Rough figures, taken from calculations and perturbed at random

[approximate HSE] cubic yttrium sesquioxide, nearest-neighbor O_i–O_i pair: trap level Et − Ev (2+/+) = 0.72 eV
[approximate r²SCAN] Sc2O3 in Ia-3, Mg migration by the vacancy mechanism, bixbyite, on Sc's site, paired with a vacancy of Sc, charge -4 (remark: The guest and the vacancy have formal charges of one sign, so they may repel, and be kept together only by the definition): migration energy (Em) for three-dimensional transport = 2.77 eV